Compound; Method; Remark; n-type barrier height [eV]
ML antimonene/Cr (110) interface; ML-r²SCAN+rVV10 with HSE06 band edges; this method failed a lab check; 0.8
ML PtTe2/PdBi2 interface; ML-r²SCAN+rVV10 with HSE06 band edges; this method failed a lab check; 0.5
ML Bi2Se3/Nb (110) interface; ML-r²SCAN+rVV10 with HSE06 band edges; this method failed a lab check; -0.4
ML ZrS3/TiS2 interface; ML-r²SCAN+rVV10 with HSE06 band edges; this method failed a lab check; 1.2
ML PbI2/TaN (100) interface; ML-r²SCAN+rVV10 with HSE06 band edges; this method failed a lab check; 0.5
monolayer WSSe (S side down) on Y(0001); ML-r²SCAN+rVV10 with HSE06 band edges; this method failed a lab check; 0.6
ML BiOCl/Pb (100) interface; ML-r²SCAN+rVV10 with HSE06 band edges; this method failed a lab check; -0.3
ML MoSSe (Se side down)/Ca2N interface; ML-r²SCAN+rVV10 with HSE06 band edges; this method failed a lab check; 0.4